Neither calculated nor measured, every value below is a machine-learned model's estimate of what the named method would find. Some random noise has been added.

If estimated r2SCAN meta-GGA is used for the Ca5Ge3/Si (110) heterointerface hosting substitutional Zn (remark: an idealized interface), the resulting energy of segregation (dopant at the optimal interface site minus dopant in the semiconductor) is -2.2 eV.
The short answer is that the estimated r2SCAN meta-GGA interfacial segregation energy (energy at the preferred interface site, taking the semiconductor interior as zero) for a single Co interstitial at the interface of Hf2Pd (relaxed from COD 1522586) on Si (001) (remark: an idealized interface) is -2.1 eV.
Here the binding energy of the complex for neutral pair from neutral constituents (energy released on pairing) for a copper–vacancy defect pair (Cu_Ge–V_Ge) in zinc-blende SiGe (F-43m, ordered alloy phase) is given by estimated HSE06 hybrid DFT as 1.2 eV.
If you need the total binding energy (energy released on assembling the neutral cluster from isolated neutral defects) for a vacancy decorated with one Al and one C on adjacent substitutional sites in Si-I, estimated HSE06 hybrid DFT gives about 2.1 eV.
When Ni (111) bonded to Y2SiO5 (-111) with Cl impurities at 2.6e14 cm⁻² in between (remark: not checked against measurements) is treated with estimated r2SCAN meta-GGA, the work of separation (relaxed separated slabs minus the joined interface, per unit area, with the impurity on its preferred side) is about 0.86 J m⁻².
As for one Li atom in an interstitial position held at the dopant-decorated vacancy P4V in Si-I, the trapping energy (energy released when the neutral cluster binds one more neutral interstitial) with estimated HSE06 hybrid DFT comes out at 2.5 eV.
When Cu (001) on Mo2C (111) with F at a dose of 6.1e14 cm^-2 trapped beneath the film (remark: this method has passed no lab check, and failed one on pairs that react) is treated with estimated r2SCAN+rVV10, the relaxed separation energy per unit area is 1.09 J m⁻².
The segregation energy for an extra Ag atom between lattice sites in the interfacial region of PdSn3/SiGe (001) (remark: an idealized interface), according to estimated r2SCAN meta-GGA, is -2.1 eV.
If you need the binding energy of the complex (neutral pair from neutral constituents, isolated defects minus complex) for a nearest-neighbor Nb_Si–P_Si pair in zinc-blende Si₀.₅Ge₀.₅ (F-43m, an ordered alloy), estimated HSE06 hybrid DFT gives 0.66 eV.
For Ce (111) on PtCoO2 (11-20) with C at an areal density of 12.7 nm^-2 trapped beneath the film (remark: this method has passed no lab check, and failed one on pairs that react), the film-substrate work of separation (including relaxation, with the impurity remaining on the surface where it is more stable) expected from estimated r2SCAN+rVV10 is 2.2 J m⁻².
Evaluating the total binding energy (energy released on assembling the neutral cluster from isolated neutral defects) for a vacancy whose nearest neighbours include one C and one Ge in elemental silicon with estimated HSE06 hybrid DFT gives 1.08 eV.
For the pair binding energy (neutral defects, positive if bound) for Cl on Si's site next to interstitial C in diamond cubic Si (Fd-3m), the estimated HSE06 hybrid DFT value is 2.36 eV.
